Compound; Functional; Remark; Work of separation [J/m2]
R-3m GaGeTe(0001) on R-3 ZnTiO3(0001); ML-r2SCAN+rVV10; this method failed a lab check; 0.42
BaTe3(100) with a MgO(100) overlayer; ML-r2SCAN+rVV10; this method failed a lab check; 0.24
Cc Cu2SiSe3(010) on R-3m CuGaO2(01-12); ML-r2SCAN+rVV10; this method failed a lab check; 0.78
Cr(100) with an AlAs(100) overlayer; ML-r2SCAN+rVV10; this method failed a lab check; 2.38
AlInP2(100) [zincblende (110)] with a Cr3Si(110) overlayer, lattice match 3; ML-r2SCAN+rVV10; this method failed a lab check; 3.37
BaMg2Bi2(10-11) with a ScVO4(101) overlayer; ML-r2SCAN+rVV10; this method failed a lab check; 0.87
PtSe2(0001) with a Sc2O2S(0001) overlayer; ML-r2SCAN+rVV10; this method failed a lab check; 0.38
Fm-3m TiC(100) on Pmc21 AlInN2(110) [wurtzite (10-10)], fit 2; ML-r2SCAN+rVV10; this method failed a lab check; 1.66
PdP2O6(210) with a NaO(10-10) overlayer; ML-r2SCAN+rVV10; this method failed a lab check; 1.58
ZnSe(110) with a CaAl4O7(100) overlayer; ML-r2SCAN+rVV10; this method failed a lab check; 0.49
AlInAs2(001) [zincblende (100)] with a TiRe(100) overlayer; ML-r2SCAN+rVV10; this method failed a lab check; 3.25
HfSe2(0001) with a ScN(100) overlayer; ML-r2SCAN+rVV10; this method failed a lab check; 0.54
LiZn(111) with a VN(100) overlayer; ML-r2SCAN+rVV10; this method failed a lab check; 1.26
monoclinic Al2O3(100) with an YPt2(111) overlayer; ML-r2SCAN+rVV10; this method failed a lab check; 1.13
Rh(100) with an YGe3(010) overlayer; ML-r2SCAN+rVV10; this method failed a lab check; 4.99
Ta3N5(001) with a Mg(10-11) overlayer; ML-r2SCAN+rVV10; this method failed a lab check; 1.98
Ag2SeO4(011) with an Al(110) overlayer; ML-r2SCAN+rVV10; this method failed a lab check; 3.10
F-43m ErNiSb(110) on P63mc ZnO(0001)A; ML-r2SCAN+rVV10; this method failed a lab check; 2.37
SrZnO2(101) with a Sb2Te(0001) overlayer; ML-r2SCAN+rVV10; this method failed a lab check; 0.42
fcc Co(100) with an InTe(100) overlayer; ML-r2SCAN+rVV10; this method failed a lab check; 1.95
wurtz-stannite Ag2CdGeS4(010) with a ThSe(100) overlayer; ML-r2SCAN+rVV10; this method failed a lab check; 1.27
P63/mmc Cr2AlC(0001) on Fd-3m Si(100); ML-r2SCAN+rVV10; this method failed a lab check; 4.06
Sb2Se3(100) with a FePt(100) overlayer; ML-r2SCAN+rVV10; this method failed a lab check; 1.99
Pm-3m MgPd(110) on P63/mmc WS2(0001); ML-r2SCAN+rVV10; this method failed a lab check; 0.70